Learned estimates of DFT results for possibly hypothetical materials (not calculations).

| Compound | Symmetry | System | Theory | Remark | Result |
|---|---|---|---|---|---|
| Cu3As | P63cm | - | ML-r2SCAN+rVV10 | - | estimated bandgap energy 0.0 eV |
| junction between strontium hafnate and potassium niobate, pseudomorphic on SrTiO$_{3}$(001) | - | - | an ML model of a dielectric-dependent hybrid+SOC | this method failed a lab check | conduction band offset (KNbO$_{3}$ relative to SrHfO$_{3}$) -3.1 eV |
| hexagonal carbon(0001) contact on cubic ruthenium monosilicide (110) | - | - | ML-r2SCAN+rVV10 with HSE06 band edges | this method failed a lab check | n-type Schottky barrier height 0.3 eV |
| Sr3NiO4 | R-3c | (0001) surface | ML-DFT-r2SCAN | - | ionization energy 3.6 eV |
| Ga8SiGe3O20 | P21/c | - | ML-DFT-HSE06 | - | estimated bandgap energy 4.3 eV |
| hexagonal CdNi$_{5}$ | P6/mmm, no. 191 | - | ML-DFT-r2SCAN | - | heat of formation 0.1 eV atom⁻¹ |
| a-Sn$_{2}$Ta$_{2}$O$_{7}$ deposited on gallium nitride | - | - | ML-r2SCAN with hybrid band edges | a learned potential made the glass; this method failed a lab check | conduction band offset (Sn$_{2}$Ta$_{2}$O$_{7}$ relative to GaN) 0.6 eV |
| rhombohedral TmMo$_{6}$S$_{8}$ | R$\bar{3}$, no. 148 | - | ML-DFT-r2SCAN | - | shear modulus G 46 GPa |